Estimated by a model fitted to DFT

Compound	Theory	Remark	Interfacial work of separation [J m-2]
P-3m1 HfSe2(0001) on Cmc21 Ag2GeS3(010)	ML-estimated r2SCAN+rVV10	-	0.29
orthorhombic Nb₂C (100)/orthorhombic SrCaGe (001) interface	ML-estimated r2SCAN+rVV10	this method failed a lab check: work of separation	1.88
tetragonal Ti₃Ge (110)/tetragonal HfSiS (001) interface	ML-estimated r2SCAN+rVV10	-	1.81
cubic TaN (100)/orthorhombic SnS (100) interface	ML-estimated r2SCAN+rVV10	this method failed a lab check: work of separation	0.74
β-Mo₂N (100)/orthorhombic Au₂O₃ (110) interface	ML-estimated r2SCAN+rVV10	this method failed a lab check: work of separation	4.7
hexagonal HfB₂ (101̄1)/α-Mg₃Sb₂ (0001) interface	ML-estimated r2SCAN+rVV10	this method failed a lab check: work of separation	1.71
cubic NiAl (111)/tetragonal CuGaS₂ (110) interface	ML-estimated r2SCAN+rVV10	this method failed a lab check: work of separation	1.73
cubic CaTe (100)/orthorhombic CsO (010) interface	ML-estimated r2SCAN+rVV10	-	0.55
tetragonal W₂B (001)/rutile RuO₂ (101) interface	ML-estimated r2SCAN+rVV10	-	5.08
C2/m Ga2O3(100) on Fm-3m GeTe(111)	ML-estimated r2SCAN+rVV10	-	0.34
cuprite Cu₂O (110)/perovskite LaLuO₃ (001) interface	ML-estimated r2SCAN+rVV10	-	1.62
cubic Cs₂TeCl₆ (100)/monoclinic AlNbO₄ (201̄) interface	ML-estimated r2SCAN+rVV10	-	0.21
tetragonal CuAu (101)/fcc Pt (111) interface	ML-estimated r2SCAN+rVV10	-	3.41
Pm-3m HoRh(110) on Fm-3m Co2MnGe(110)	ML-estimated r2SCAN+rVV10	-	3.31
TiSi₂ (010) [Cmcm]/tetragonal TiGa₃ (101) interface	ML-estimated r2SCAN+rVV10	-	3.09
Pnma Pd3B(110) on Pnma Ni2Si(001)	ML-estimated r2SCAN+rVV10	-	3.53
R-3m KLaO2(10-14) on Pca21 ZrO2(100)	ML-estimated r2SCAN+rVV10	-	1.27
cubic CdS (110)/tetragonal Nd₂O₂Te (103) interface	ML-estimated r2SCAN+rVV10	-	0.72
trigonal Ta₂C (011̄1)/rock-salt InTe (100) interface	ML-estimated r2SCAN+rVV10	-	1.87
orthorhombic YSi (010)/tetragonal Ta₂Ni (110) interface	ML-estimated r2SCAN+rVV10	-	3.41
monoclinic Gd₃BiO₃ (100)/cubic ZnSe (110) interface	ML-estimated r2SCAN+rVV10	-	0.99
hexagonal PtSb (101̄1)/bcc Mo (100) interface	ML-estimated r2SCAN+rVV10	-	3.94
Sn (100) deposited on α-cristobalite-structured SiO₂ (001)	ML-estimated r2SCAN+rVV10	this method failed a lab check: a work of adhesion's change between two substrates	1.15
tetragonal MgH₂ (110)/TiO₂ (110) [P4₂/mnm] interface	ML-estimated r2SCAN+rVV10	-	1.61
orthorhombic HfSi₂ (001)/rhombohedral Fe₂O₃ (011̄2) interface	ML-estimated r2SCAN+rVV10	this method failed a lab check: work of separation	2.1
cubic LaMg (110)/half-Heusler YPtSb (110) interface	ML-estimated r2SCAN+rVV10	this method failed a lab check: work of separation	1.93
hexagonal Nd (0001)/orthorhombic NiSi (001) interface	ML-estimated r2SCAN+rVV10	-	3.2
Im-3m Nb(100) on Fm-3m Ag(111)	ML-estimated r2SCAN+rVV10	-	2.65
P213 CoSi(110) on Fd-3m LuIr2(110)	ML-estimated r2SCAN+rVV10	-	4.11
P42/mnm CoGa3(100) on Im-3m Nb(110)	ML-estimated r2SCAN+rVV10	-	3.69
hcp Os (101̄1)/hexagonal Na₃As (101̄0) interface	ML-estimated r2SCAN+rVV10	this method failed a lab check: work of separation	1.63
cubic PtSn₂ (111)/orthorhombic Sb₂S₃ (100) interface	ML-estimated r2SCAN+rVV10	this method failed a lab check: work of separation	0.37